Surrogate-model predictions

ML-estimated r²SCAN+rVV10 gives IrO2(100) [P42/mnm]/CaZrO3(100) [Pnma] (remark: this method failed a lab check: work of separation) a work of separation of 2.42 J/m².

ML-estimated r²SCAN+rVV10 predicts that YSi2(101) [I41/amd]/Ru5Si3(010) [Pbam] has a work of separation of 3.66 J/m².

ML-estimated r²SCAN+rVV10 predicts that YbPd(111) [Pm-3m]/NbAs2(001) [C2/m] has a work of separation of 3 J/m².

ML-estimated r²SCAN+rVV10 predicts that CrO2(100) [P42/mnm]/Pb(111) [Fm-3m] has a work of separation of 1.06 J/m².